Calculated results with some random noise added

[approximate HSE06] wurtzite GaN in P63mc, substitutional Si on the Ga sublattice next to substitutional Sn on the Ga sublattice: binding energy (positive if they attract) (Fermi level at the valence band's top) = -0.3 eV
[approximate HSE06] diamond, P_C-V_C pair: binding energy (positive if they attract) (P_C(+1) + v_C(-1) → P_C–v_C(0)) = 5.59 eV
[approximate HSE06] alpha-quartz SiO2, complex of substitutional gallium on the silicon sublattice and a Ga_Si substitution: energy lowering upon pairing, Ga_Si(-1) + Ga_Si(0) → Ga_Si–Ga_Si(-1) = 0.55 eV
[approximate HSE06] 4H-SiC in P63mc, nearest-neighbour configuration of a single B atom replacing C and a vacant C site: charge-neutral pair binding energy = 1.75 eV